Estimates for ideal, clean interfaces

formula  theory  remark  result
Cu(001) on YB2(10−11) (aluminium diboride structure)  estimated r2SCAN+rVV10  this method has passed no lab check, and failed one on pairs that react  work of interfacial separation per unit area 2.89 J m-2
MAX-phase Ti2AlN(0001) deposited on rhombohedral NaNO3(11-20)  estimated r2SCAN+rVV10  this method failed a lab check: work of separation  interface separation energy 5.97 J m-2